1. Gd$_5$Si$_3$ deposited on Ge (111): ML-r2SCAN with HSE06 band edges (remark: this method failed a lab check; 4f levels left out) electron injection barrier 0.41 eV
2. AgIrRuO6 (P-31c): ML-HSE06 hybrid DFT predicted band gap 0.05 eV
3. Mg$_3$Si$_4$O$_{10}$(O$_2$) (P-1): ML-HSE06 hybrid DFT predicted band gap 5.57 eV
4. SrNb$_2$O$_4$ (Pbcm), Lu replacing Sr (Lu$_\text{Sr}$): an ML model of the study of a defect (r2SCAN, against HSE06's band edges) (remark: further charges may be stable) defect formation enthalpy at mid-gap E$_F$ under the growth conditions most favourable to the defect 1.56 eV
5. Rb$_2$CaPa$_2$S$_7$ (I4/mmm): ML-r2SCAN+rVV10 predicted band gap 1.59 eV
6. Li$_3$Rh$_2$Bi$_2$ (R3m): ML-r2SCAN meta-GGA formation energy -0.38 eV per atom
7. film of ZrO$_2$ (111) (Fm-3m) on YCuS$_2$ (001) (Pnma), coincidence cell 2: ML-r2SCAN+rVV10 with HSE06 band edges valence band step from the substrate to the film -2.05 eV
8. CuGaCl$_4$ (Pna2$_1$): ML-r2SCAN+rVV10 (remark: without LO-TO splitting) highest-frequency Γ mode without LO–TO splitting 386 cm-1
9. largely disordered MgNb on amorphous HfO2: ML-r2SCAN meta-GGA (remark: a learned potential made the glass) W$_{sep}$ (unrelaxed) 2.69 J/m2
10. Ru (P63/mmc), dilute Co solute: ML-r2SCAN meta-GGA E$_{sol}$ relative to the pure solute element 0.57 eV
11. Ca$_3$Pd$_2$P$_3$ (Cmcm): ML-r2SCAN meta-GGA shear modulus 44.0 GPa
12. SiGe (110) (F-43m)/Sr$_3$GeO (010) (Pnma): ML-r2SCAN+rVV10 (remark: this method failed a lab check) W$_{sep}$ 1.61 J/m2
13. ZrTaN$_3$ (R3c): ML-r2SCAN meta-GGA valence-band hole effective mass 1.36 m_0
14. H solute in Cu at 500 K: ML-r2SCAN meta-GGA grain boundary segregation free energy -0.22 eV
15. Y$_2$RuIr (P2$_1$/m): ML-r2SCAN meta-GGA predicted band gap 0.00 eV
16. MgTi$_{20}$Ga$_2$Sb$_{12}$C$_4$ (Cmmm): ML-r2SCAN meta-GGA bulk modulus B$_0$ 109 GPa
17. monolayer phosphorene on Sb(01-12): ML-r2SCAN+rVV10 with HSE06 band edges (remark: this method failed a lab check) electron injection barrier 0.50 eV
18. Ni$_9$GaGe$_2$ (P4/mmm): ML-DFT (PBEsol) bulk resistivity at room temperature 37.8 μΩ cm
19. Al$_2$GeSiAs$_2$O$_{12}$ (C2/c), migration of the O vacancy, ion charge: -2, path: the easiest: ML-r2SCAN on a learned potential's paths barrier height for migration 1.56 eV
20. silicon sodium potassium oxide glass (Si$_{0.52}$Na$_{0.25}$K$_{0.23}$O$_{1.28}$): ML-r2SCAN+rVV10 (remark: a learned potential made the glass) per-atom formation energy -2.71 eV per atom
21. Ba$_{11}$Sn$_4$P$_{12}$SeO$_{48}$ (Amm2): ML-HSE06 hybrid DFT ε$_∞$ 2.79
22. Rb$_9$TlCu$_3$Br$_6$Cl$_{21}$ (Ibca), at a temperature of 300 K: ML-r2SCAN+rVV10 isotopically pure lattice thermal conductivity 0.34 W m-1 K-1
23. omega-phase Ti, dilute P dopant: ML-r2SCAN meta-GGA E$_{sol}$ relative to the pure solute element -1.91 eV
24. Tb deposited on Cd$_2$SeTe (001): ML-r2SCAN meta-GGA γ$_{int}$ -2.77 J/m2